Estimated by a model fitted to DFT

Task: estimate the surrogate r²SCAN+rVV10 result for BaHBr(001) [P4/nmm] with a Ta<sub>5</sub>B<sub>6</sub>(010) [Cmmm] overlayer (remark: this method failed a lab check: work of separation).
Answer: work of separation 0.63 J/m²

Q: What does surrogate r²SCAN+rVV10 give for R-3m RbLaS2(10-11) on Fd-3m Si(110)?
A: The work of separation is 1.02 J/m².

Task: estimate the surrogate r²SCAN+rVV10 result for Ni<sub>3</sub>B(001) [Pnma] with a TaNi<sub>3</sub>(100) [Pmmn] overlayer.
Answer: work of separation 5.17 J/m²

Q: What does surrogate r²SCAN+rVV10 give for HfC(100) [Fm-3m] with a Cs(100) [Im-3m] overlayer?
A: The work of separation is 0.53 J/m².

Task: estimate the surrogate r²SCAN+rVV10 result for YCu<sub>5</sub>(10-10) [P6/mmm] with an Ag(100) [Fm-3m] overlayer.
Answer: work of separation 2.28 J/m²

Q: What does surrogate r²SCAN+rVV10 give for CaMg<sub>2</sub>Sb<sub>2</sub>(0001) [P-3m1] with a Pd<sub>13</sub>Te<sub>3</sub>(111) [Fd-3m] overlayer (remark: this method failed a lab check: work of separation)?
A: The work of separation is 2.46 J/m².

Q: What does surrogate r²SCAN+rVV10 give for P-3m1 Sc2C(01-11) on C2 Ni5Ge3(110)?
A: The work of separation is 2.98 J/m².

Q: What does surrogate r²SCAN+rVV10 give for SrAg<sub>5</sub>(11-21) [P6/mmm] with a Ni(110) [Fm-3m] overlayer?
A: The work of separation is 2.53 J/m².